Machine-learning estimates, not calculations

At the estimated r2SCAN+rVV10 level, hexagonal tungsten carbide (10-10) on top of cubic scandium dodecaboride (110) shows a work of separation per unit area of 4.29 J m-2.
At the estimated r2SCAN+rVV10 level, cubic LaRu₂(111) on top of monoclinic niobium pentoxide (100) (remark: this method failed a lab check: work of separation) shows a work of separation per unit area of 2.16 J m-2.
According to estimated r2SCAN+rVV10, tetragonal copper dialuminide (101) on top of rhombohedral bismuth telluride (0001) (remark: this method failed a lab check: work of separation) has a work of separation per unit area of 0.62 J m-2.
According to estimated r2SCAN+rVV10, Fddd TiGe2(010) on P-31c Ti6O(0001) has a work of separation per unit area of 3.91 J m-2.
At the estimated r2SCAN+rVV10 level, tetragonal magnesium bismuthate (100) on top of rhombohedral aluminum fluoride (01-12) shows a work of separation per unit area of 1.75 J m-2.
According to estimated r2SCAN+rVV10, cubic MgAg(111) on top of monoclinic tantalum diarsenide (20-1) has a work of separation per unit area of 1.82 J m-2.
According to estimated r2SCAN+rVV10, tetragonal tin(110) on top of cubic HoTl(110) has a work of separation per unit area of 1.69 J m-2.
According to estimated r2SCAN+rVV10, trigonal IrGe₄(0001) on top of cubic gallium nitride (111)A (remark: this method failed a lab check: work of separation) has a work of separation per unit area of 2.86 J m-2.